# Machine-learning estimates (not simulated directly)

[ML-r2SCAN] hexagonal Co-Ta-Ni compound CoTaNi in P63/mmc: formation enthalpy = -0.1 eV per atom
[ML-r2SCAN] tetragonal zirconium copper silver antimonide (Zr2Cu3AgSb4) in P-4m2: formation enthalpy = -0.2 eV per atom
[ML-r2SCAN] Sc4Co3Ag in P4/mmm: formation enthalpy = -0.3 eV per atom
[ML-r2SCAN] trigonal rhodium manganese oxide (RhMnO) in P-3: formation enthalpy = -1.1 eV per atom